# Values estimated by a neural network for materials that may not exist (not simulated directly)

## tetragonal Al1 Ga1 Sb2 (I-42d), antimony-on-aluminum antisite defect (SbAl), Δμ at the growth limit of lowest defect ΔH_f
ML-r²SCAN+rVV10 with HSE06 band edges results
remark: further charges may be stable
formation energy with Fermi level in mid gap: 1.58 eV

## CoRh3Te4 (Pm)
ML-HSE06 results
predicted band gap: 0.00 eV

## monoclinic As3 Cd2 P1 Si2 (C2), tin on the arsenic site (SnAs), Δμ at the growth limit of lowest defect ΔH_f
ML-r²SCAN with HSE06 band edges results
remark: further charges may be stable
formation energy with Fermi level in mid gap: 1.21 eV

## monoclinic Ag3 As3 Sb6 Si4 Sn2 (Cc), (11-1)-oriented surface
ML-r²SCAN+rVV10 results
surface energy: 0.65 J/m²

## cubic Al1 Co6 N1 Si16 (Pm-3m), interstitial silicon diffusion, path: the easiest
ML-r²SCAN on a learned potential's paths results
migration barrier: 1.12 eV

## monoclinic F5 O1 S1 Sm3 (Pm)
ML-r²SCAN+U results
bulk modulus: 111 GPa

## cubic Ho1 Tl1 (Pm-3m)
ML-r2SCAN results
shear modulus: 19.1 GPa

## tetragonal Al3 Au1 Ba2 Ga4 (P-4m2)
ML-r2SCAN results
plasma frequency: 4.13 eV

## V(110) coating on NaTaO3(001)
ML-r²SCAN+rVV10 with HSE06 band edges results
electron barrier: 0.03 eV

## tetragonal Sn (elemental tin) (I41/amd), Mg in dilute solid solution
ML-r2SCAN results
heat of solution from its element: 0.01 eV

## MgZr3PoN4 (I41/amd)
ML-HSEsol results
static dielectric constant: 23.9

## Li6GaN3 (P-1)
ML-r2SCAN results
formation energy: -0.55 eV per atom